ML-r²SCAN with HSE06's shift predicts that a-Sc₂O₃–SiO₂–ZrO₂ (43.9 mol% Sc₂O₃, 33.1 mol% SiO₂, 23 mol% ZrO₂) (remark: a learned potential made the glass; this method failed a lab check) has a predicted Tauc gap of 5.54 eV.
ML-r²SCAN+rVV10 predicts that BaB₃N₃F₂ (No. 14) (300 K) has an isotopically pure lattice thermal conductivity of 5.2 W/(m K).
ML-r2SCAN meta-GGA gives AgBe₂AlS₄ (No. 31) a shear modulus of 39.5 GPa.
ML-r2SCAN meta-GGA predicts that the (1 0 1) ErNi₂Si₂ surface (No. 139) has a work function of 3.41 eV.
ML-r²SCAN with HSE06 band edges gives an oxygen-for-sulfur substitution in Cu₂HgGeS₄ (No. 31) (remark: further charges may be stable) a transition level above valence band (0/-1) of 1.30 eV.
ML-r²SCAN+rVV10 gives RhRuS₄ (No. 14) a predicted band gap of 0.00 eV.
ML-r2SCAN meta-GGA gives the (1 1 1̄) ZnH₂C₄O₄ surface (No. 15) an ionization potential of 7.03 eV.
ML-r²SCAN+rVV10 predicts that CuZn(110) on disilicon dinitride oxide (110) (remark: this method failed a lab check) has a work of separation of 1.58 J/m².